Surrogate-model predictions

- Ag(100) with a Ti$_8$C$_5$(01$\bar{1}$2) overlayer: surrogate r2SCAN+rVV10 work of interfacial separation 2.1 J/m2
- CoSi$_2$(110) with a MoP(10$\bar{1}$1) overlayer: surrogate r2SCAN+rVV10 work of interfacial separation 3.6 J/m2
- BaNiF$_6$(11$\bar{2}$0) with an In(101) overlayer: surrogate r2SCAN+rVV10 (remark: this method failed a lab check: work of separation) work of interfacial separation 1.9 J/m2
- Pm-3m NdHg(100) on Pnma SrCO3(100): surrogate r2SCAN+rVV10 (remark: this method failed a lab check: work of separation) work of interfacial separation 1 J/m2
- Mo$_3$Ge(111) with an Ag$_3$Sn(100) overlayer: surrogate r2SCAN+rVV10 work of interfacial separation 2.9 J/m2
- Cu(001)/Pb-terminated tetragonal perovskite-structured PbTiO$_3$(100) interface: surrogate r2SCAN+rVV10 (remark: this method failed a lab check: a work of adhesion's change between two substrates) work of separation (WoS) 0.9 J/m2
- Sr(001)/scheelite-structured LiYF$_4$(101) interface: surrogate r2SCAN+rVV10 (remark: this method failed a lab check: a work of adhesion's change between two substrates) work of separation (WoS) 0.5 J/m2
- RuSe$_2$(100) with an Ag$_2$F(01$\bar{1}$1) overlayer: surrogate r2SCAN+rVV10 (remark: this method failed a lab check: work of separation) work of interfacial separation 1 J/m2